Estimates for ideal, clean interfaces

Co(0001) (P6_3/mmc) on a Pd2Si(0001) (P-62m) substrate by ML-estimated r2SCAN+rVV10 -> interface separation energy 3.6 J m⁻²